ML-r²SCAN predicts that Na<sub>3</sub>GeH<sub>7</sub> [P4/mbm] has an average electron effective mass of 0.54 m0.
ML-HSE predicts that SrSO<sub>4</sub> [P-6] has a high-frequency dielectric constant of 2.41.
ML-r²SCAN predicts that a-(SiO<sub>2</sub>)<sub>0.633</sub>(Li<sub>2</sub>O)<sub>0.13</sub>(BaO)<sub>0.237</sub> (remark: a learned potential made the glass) has a static relative permittivity ε<sub>r</sub> of 7.8.
ML-r²SCAN predicts that Hg<sub>3</sub>Ca in contact with a-SiO<sub>2</sub> (remark: a learned potential made the glass) has an unrelaxed work of adhesion of 1.03 J m-2.
ML-r2SCAN, quasi-harmonic to first order gives Nd7ThRu8O24 [Pmm2] a r²SCAN orientation-averaged coefficient of linear thermal expansion at 300 K of 6.9 10⁻⁶/K.
ML-r2SCAN+rVV10 predicts that a-SiO<sub>2</sub>–HfO<sub>2</sub> (83 mol% SiO<sub>2</sub>, 17 mol% HfO<sub>2</sub>) (remark: a learned potential made the glass) has a Young's modulus of 69 GPa.
ML-r²SCAN predicts that K<sub>2</sub>BrClF<sub>8</sub> [C2/m] has an effective mass of holes of 10.8 m0.
ML-r2SCAN+rVV10 with HSE06 band edges gives a cubic Ca(111) contact to orthorhombic BaCl<sub>2</sub>(101) (remark: this method failed a lab check) a Φ<sub>Bn</sub> of 0.79 eV.
ML-r2SCAN+rVV10 predicts that Sr<sub>2</sub>CaCl<sub>6</sub> [P4<sub>2</sub>/mnm] has an effective mass of holes of 2.88 m0.
ML-r²SCAN predicts that Sc<sub>4</sub>Mo<sub>5</sub>WO<sub>24</sub> [Cmm2] has a formation enthalpy of -2.64 eV atom⁻¹.
ML-r2SCAN+rVV10 predicts that bilayer CoAuSe<sub>3</sub> (remark: this method failed a lab check) has a work of separation of 0.403 J m-2.
ML-r2SCAN, quasi-harmonic to first order predicts that MgMn<sub>4</sub>S<sub>5</sub> [I4/m] has a r²SCAN orientation-averaged coefficient of linear thermal expansion at 300 K of 15.4 10⁻⁶/K.
ML-r²SCAN predicts that Sr<sub>2</sub>Zr<sub>6</sub>O<sub>13</sub> (31-2) [C2/m] has an E<sub>surf</sub> of 0.90 J m-2.
an ML model of a learned potential predicts that amorphous Si55Ta24La11Al10 oxynitride with 31% N has a volumetric mass density of 4.57 g/cm3.
ML-r²SCAN predicts that Fr<sub>2</sub>NaYF<sub>6</sub> [Fm-3m] has an effective mass of holes of 8.7 m0.
ML-r2SCAN with HSE06's shift predicts that a-(Nb<sub>2</sub>O<sub>5</sub>)<sub>0.68</sub>(Y<sub>2</sub>O<sub>3</sub>)<sub>0.32</sub> (remark: a learned potential made the glass; this method failed a lab check) has a predicted band gap energy by the Tauc method of 4.36 eV.
ML-GW (G0W0 from r2SCAN) gives CaC<sub>2</sub>O<sub>5</sub> [Pc] a predicted bandgap energy of 9.20 eV.
ML-r²SCAN predicts that the (111) surface of TiRh2Cu [P4/nmm] has a work function of 4.56 eV.
ML-r²SCAN gives a dilute Ag impurity in bcc W a dissolution energy from the elemental solute of 2.68 eV.
ML-r²SCAN predicts that H solute in W at 850 K has an intergranular segregation free energy of -1.37 eV.
ML-r²SCAN gives ScNbSi<sub>2</sub>O<sub>8</sub> [I-4m2] an effective mass of holes of 2.57 m0.
ML-r2SCAN+rVV10 predicts that bcc Cr(110) grown on cubic GaAs(110) (remark: this method failed a lab check) has a work of separation of 2.77 J m-2.
ML-r2SCAN+rVV10 gives a-(GeO<sub>2</sub>)<sub>0.57</sub>(SnO<sub>2</sub>)<sub>0.26</sub>(ZnO)<sub>0.17</sub> (remark: a learned potential made the glass) a volumetric mass density of 5.01 g/cm3.
ML-r²SCAN predicts that GeBS<sub>3</sub> [P1] has a directionally averaged lattice thermal conductivity κ<sub>l</sub> at 300 K for a monoisotopic composition (Peierls–Boltzmann equation, r2SCAN) of 2.82 W/mK.